Machine-learning estimates, not calculations

Within ML-DFT-r2SCAN, B$_{i}$ diffusion in bulk 2H-WSe$_2$ (q = +1) is found to have a migration barrier of 1.13 eV.
Within ML-DFT-r2SCAN, Br$_{i}$ diffusion in zinc-blende ZnS (q = +1) is found to have a migration barrier of 0.67 eV.
Within estimated DFT-HSE06, B$_{i}$ diffusion in Si (q = 0) is found to have a migration barrier of 0.82 eV.
Within surrogate DFT-r2SCAN, V$_{O}$-mediated S$_{O}$ diffusion in corundum Al$_2$O$_3$ (q = -2) is found to have a migration barrier of 5.25 eV.
Within ML-estimated DFT-r2SCAN, As migration by the interstitial mechanism in HfO2 (space group P21/c) (monoclinic, charge +5) is found to have a migration barrier of 2.84 eV.
Be$_{i}$ diffusion in zinc-blende BAs (q = 0) was studied in ML-predicted DFT-HSE06, where its migration barrier equals 1.08 eV.
Sn$_{i}$ diffusion in rhombohedral LaAlO$_3$ (q = +4) was studied in ML-estimated DFT-r2SCAN, where its migration barrier equals 2.2 eV.
Ni$_{i}$ diffusion in bixbyite In$_2$O$_3$ (q = +1) was studied in ML-DFT-r2SCAN, where its migration barrier equals 0.66 eV.
Within ML-DFT-r2SCAN, V$_{Si}$-mediated Fe$_{Si}$ diffusion in C54 TiSi$_2$ is found to have a migration barrier of 1.3 eV.
H migration by the interstitial mechanism in TiO2 (space group I41/amd) (anatase, charge -1) was studied in estimated DFT-r2SCAN, where its migration barrier equals 0.72 eV.
Within ML-DFT-r2SCAN, Sb$_{i}$ diffusion in rutile SnO$_2$ (q = +1) is found to have a migration barrier of 0.75 eV.
Within ML-estimated DFT-HSE06, Ga$_{i}$ diffusion in fluorite-type CaF$_2$ (q = +1) is found to have a migration barrier of 1.05 eV.
Within surrogate DFT-r2SCAN, As$_{i}$ diffusion in rutile GeO$_2$ (q = +5) is found to have a migration barrier of 1.29 eV.
Within surrogate DFT-HSE06, V$_{Te}$-mediated As$_{Te}$ diffusion in ZnTe (q = +1) is found to have a migration barrier of 1.55 eV.
Within estimated DFT-r2SCAN, Zn migration by the vacancy mechanism in SiC (space group F-43m) (3C, on Si's site, paired with a vacancy of Si, charge -2) is found to have a migration barrier of 3.97 eV.
Sb migration by the vacancy mechanism in Ge (space group Fd-3m) (diamond-cubic, on Ge's site, paired with a vacancy of Ge, charge +1) was studied in estimated DFT-HSE06, where its migration barrier equals 1.02 eV.
Within surrogate DFT-HSE06, Sc$_{i}$ diffusion in α-quartz SiO$_2$ (q = +3) is found to have a migration barrier of 0.47 eV.
Within surrogate DFT-r2SCAN, V$_{N}$-mediated H$_{N}$ diffusion in rock-salt ZrN is found to have a migration barrier of 2.22 eV.
Hf$_{i}$ diffusion in tetragonal SnO (q = +3) was studied in estimated DFT-r2SCAN, where its migration barrier equals 1.15 eV.
Sc migration by the vacancy mechanism in ZrO2 (space group P42/nmc) (tetragonal, on Zr's site, paired with a vacancy of Zr, charge -5) was studied in ML-estimated DFT-r2SCAN, where its migration barrier equals 2.91 eV.
Co$_{i}$ diffusion in ordered zinc-blende SiGe (q = +2) was studied in ML-DFT-r2SCAN, where its migration barrier equals 0.55 eV.
Co$_{i}$ diffusion in zinc-blende BN (q = 0) was studied in ML-estimated DFT-r2SCAN, where its migration barrier equals 0.76 eV.
W migration by the interstitial mechanism in Y2O3 (space group Ia-3) (bixbyite, charge 0) was studied in estimated DFT-HSE06, where its migration barrier equals 2 eV.
As$_{i}$ diffusion in AlN (q = +3) was studied in surrogate DFT-r2SCAN, where its migration barrier equals 1.52 eV.
Ga migration by the interstitial mechanism in C (space group Fd-3m) (diamond-cubic, charge +3) was studied in surrogate DFT-HSE06, where its migration barrier equals 2.39 eV.
Within ML-DFT-HSE06, Si$_{i}$ diffusion in ZnSe (q = -2) is found to have a migration barrier of 0.97 eV.
N$_{i}$ diffusion in MgO (q = -3) was studied in ML-predicted DFT-r2SCAN, where its migration barrier equals 2.05 eV.
Within ML-predicted DFT-r2SCAN, V$_{Ta}$-mediated Ga$_{Ta}$ diffusion in bcc Ta is found to have a migration barrier of 0.91 eV.
Mo migration by the interstitial mechanism in CdTe (space group F-43m) (zinc-blende, charge +2) was studied in ML-DFT-r2SCAN, where its migration barrier equals 0.85 eV.
Sn$_{i}$ diffusion in zircon-type ZrSiO$_4$ (q = +4) was studied in estimated DFT-HSE06, where its migration barrier equals 1.5 eV.
Within ML-estimated DFT-r2SCAN, Mo$_{i}$ diffusion in InP (q = 0) is found to have a migration barrier of 1.12 eV.
V$_{Ru}$-mediated Hf$_{Ru}$ diffusion in Ru was studied in ML-DFT-r2SCAN, where its migration barrier equals 2.53 eV.